Estimates for ideal, clean interfaces

crystal	theory	remark	result
WSi₂(110) (I4/mmm) on Gd₃BiO₃(100) (C2/m)	ML-predicted r2SCAN+rVV10	this method failed a lab check: work of separation	work of separation (WoS) 2 J m-2
YPt₂(110) (Fd3̄m) on TaN(101̄0) (P6̄2m)	ML-predicted r2SCAN+rVV10	-	work of separation (WoS) 3.6 J m-2
TmIn₃(110) (Pm3̄m) on Pt₂Ge(101̄1) (P6̄2m)	ML-predicted r2SCAN+rVV10	-	work of separation (WoS) 3.17 J m-2
Pm-3m LaSn3(110) on Fm-3m NdS(100)	ML-predicted r2SCAN+rVV10	-	work of separation (WoS) 1.05 J m-2
YB₁₂(111) (Fm3̄m) on HoTl(110) (Pm3̄m)	ML-predicted r2SCAN+rVV10	-	work of separation (WoS) 3.2 J m-2
Ca(111)–PdSi(011) interface	ML-predicted r2SCAN+rVV10	this method has passed no lab check, and failed one on pairs that react	interfacial cleavage energy 2.54 J m-2
P63/mcm Zr5Al3C(0001) on P6/mmm YSi2(11-20)	ML-predicted r2SCAN+rVV10	-	work of separation (WoS) 3.05 J m-2
Pm-3m VRh3(111) on C2/m TaTe2(20-1)	ML-predicted r2SCAN+rVV10	-	work of separation (WoS) 1.8 J m-2
Na(110)–B-terminated MgB₂(101̄4) interface	ML-predicted r2SCAN+rVV10	this method has passed no lab check, and failed one on pairs that react	interfacial cleavage energy 1.11 J m-2
NiB(010) (Cmcm) on ScTe(101̄1) (P6₃/mmc)	ML-predicted r2SCAN+rVV10	-	work of separation (WoS) 2.27 J m-2
Cu₃Sn(001) (Pmmn) on Mo₂B(001) (I4/mcm)	ML-predicted r2SCAN+rVV10	-	work of separation (WoS) 3.3 J m-2
Ti₃AlC(100) (Pm3̄m) on Na(100) (Im3̄m)	ML-predicted r2SCAN+rVV10	-	work of separation (WoS) 0.95 J m-2
Fm-3m ScS(100) on I41/a CaZnF4(001)	ML-predicted r2SCAN+rVV10	this method failed a lab check: work of separation	work of separation (WoS) 1.24 J m-2
Cmcm TiSi2(010) on P6422 TaSi2(10-11)	ML-predicted r2SCAN+rVV10	-	work of separation (WoS) 3.56 J m-2
Ta(110) (Im3̄m) on ZrRh₃(111) (Pm3̄m)	ML-predicted r2SCAN+rVV10	-	work of separation (WoS) 5.22 J m-2
CuAl(001) (C2/m) on LiAlGe(110) (F4̄3m)	ML-predicted r2SCAN+rVV10	this method failed a lab check: work of separation	work of separation (WoS) 1.98 J m-2